Estimated by a model fitted to DFT

baddeleyite-type hafnia, complex formed by a Co interstitial and a Sr-for-Hf substitution
functional: estimated DFT-HSE06
Eb ((Sr_Hf–Coᵢ)× from Sr_Hf′′ + Coᵢ••, > 0 is attractive): 1.3 eV

beta-gallium(III) oxide (C2/m), complex formed by a Sr-for-Ga substitution and a Cl-for-O substitution
functional: ML-DFT-HSE06
Eb (neutral pair from neutral constituents, > 0 is attractive): 3.83 eV

diamond cubic silicon (Fd-3m), complex formed by a substitutional Zr dopant and a substitutional Ga dopant
functional: surrogate DFT-HSE06
Eb (neutral pair from neutral constituents, > 0 is attractive): 0.47 eV